| formula | symmetry | theory | predicted bandgap [eV] |
|---|---|---|---|
| AsCu3O4 | P-43m, no. 215 | ML-HSE | 0.00 |
| Cs2O5PuRb | Immm, no. 71 | ML-HSE06+D3 | 3.16 |
| Na3SrMg5Al3P8 | P1 | ML-HSE | 2.35 |
| Cd15Se16SrTe8Zn8 | P1, no. 1 | ML-HSEsol | 1.61 |
| Na8Pd4S7Te | Pmc2_1, no. 26 | ML-HSE | 1.75 |
| EuO12Ra3Sn4 | P4mm, no. 99 | ML-HSE | 0.43 |
| S4Sb2Zn | P2_1/c, no. 14 | ML-HSE | 2.34 |
| AlTa4Te4 | Pbam, no. 55 | ML-HSE | 0.00 |